{"compound": "MgCoFeO4", "space_group": "Imma", "method": "ML-HSE06 hybrid DFT", "electronic permittivity": 4.6}
{"compound": "MgHgCd2S4", "space_group": "Pmn21", "method": "ML-r2SCAN meta-GGA", "electronic permittivity by r2SCAN": 5.4}
{"compound": "CaTa2O6", "space_group": "Pbcn", "method": "ML-r2SCAN meta-GGA", "electronic permittivity by r2SCAN": 4.1}
{"compound": "KLiMoO4", "space_group": "P1", "method": "ML-r2SCAN meta-GGA", "electronic permittivity": 2.5}
{"compound": "CaAuF5", "space_group": "P-1", "method": "ML-r2SCAN meta-GGA", "electronic permittivity": 2.4}
{"compound": "ScAl2F9", "space_group": "P-3m1", "method": "ML-r2SCAN meta-GGA", "electronic permittivity": 2.0}
{"compound": "RbSc3O5", "space_group": "Cmcm", "method": "ML-r2SCAN meta-GGA", "electronic permittivity": 3.8}
{"compound": "Sr3Ga3N5", "space_group": "P-1", "method": "ML-r2SCAN meta-GGA", "electronic permittivity": 5.6}
{"compound": "FeZrF6", "space_group": "Immm", "method": "ML-r2SCAN+U and HSE06", "electronic permittivity": 2.0}
{"compound": "NaBaBr3", "space_group": "Cmcm", "method": "ML-r2SCAN meta-GGA", "electronic permittivity by r2SCAN": 3.1}
{"compound": "InRhVO6", "space_group": "Pm", "method": "ML-HSE06 hybrid DFT", "electronic permittivity": 8}
{"compound": "GaLuAs2", "space_group": "I-42d", "method": "ML-HSE06 hybrid DFT", "electronic permittivity": 10}
{"compound": "MgSiAs2", "space_group": "I-42d", "method": "ML-HSE06, on the structure from r2SCANh", "electronic permittivity in HSE06": 8}
{"compound": "SnCd2Te3", "space_group": "Cc", "method": "ML-r2SCAN meta-GGA", "electronic permittivity": 10}
{"compound": "Sc2(SeO3)3", "space_group": "Pmmn", "method": "ML-HSE06 hybrid DFT", "electronic permittivity": 3.2}
{"compound": "RaSi2O2N2", "space_group": "Pbcn", "method": "ML-HSE06 hybrid DFT", "electronic permittivity": 3.5}
{"compound": "Na2SeO4", "space_group": "Fddd", "method": "ML-HSE06 hybrid DFT", "electronic permittivity": 2.3}
{"compound": "LiV4O10", "space_group": "P-1", "method": "ML-HSE06, on the structure from r2SCAN+U", "electronic permittivity": 4.6}
{"compound": "KInBr4", "space_group": "Pnna", "method": "ML-r2SCAN and r2SCAN+rVV10", "electronic permittivity": 3.0}
{"compound": "Cs3Al2SeIF12", "space_group": "P2_1/m", "method": "ML-HSE06 hybrid DFT", "electronic permittivity": 2.2}
{"compound": "CsYHf2O6", "space_group": "P2/m", "method": "ML-r2SCAN meta-GGA", "electronic permittivity": 3.4}
{"compound": "SrPt(AsO4)2", "space_group": "C2/m", "method": "ML-HSE06 hybrid DFT", "electronic permittivity": 3.6}
{"compound": "ZnB4O4·2H2O", "space_group": "R-3", "method": "ML-HSE06 hybrid DFT", "electronic permittivity": 2.5}
{"compound": "RhY8Ga7O16", "space_group": "P1", "method": "ML-r2SCAN meta-GGA", "electronic permittivity by r2SCAN": 7.5}
{"compound": "NH4NiMoO4·H2O", "space_group": "Pmn2_1", "method": "ML-r2SCAN+U+rVV10 and HSE06", "electronic permittivity": 3.1}
{"compound": "Zr5Hf2O12", "space_group": "C2/m", "method": "ML-HSE06 hybrid DFT", "electronic permittivity": 6.0}
{"compound": "Li3Cd2SbO6", "space_group": "C2/m", "method": "ML-r2SCAN meta-GGA", "electronic permittivity by r2SCAN": 3.8}
{"compound": "CoBe4B", "space_group": "R3m", "method": "ML-HSE06 hybrid DFT", "electronic permittivity": 19}
{"compound": "Ca3Hg2As2Se2", "space_group": "R-3m", "method": "ML-r2SCAN meta-GGA", "electronic permittivity by r2SCAN": 9}
{"compound": "CsNa3Au4Se8", "space_group": "P3_121", "method": "ML-HSE06 hybrid DFT", "electronic permittivity": 6.9}
{"compound": "Sr2HfTi(BO3)4", "space_group": "R-3", "method": "ML-HSE06, on the structure from r2SCAN", "electronic permittivity in HSE06": 3.2}
{"compound": "K4OsPtBr12", "space_group": "Cc", "method": "ML-r2SCAN and r2SCAN+rVV10", "electronic permittivity": 4.5}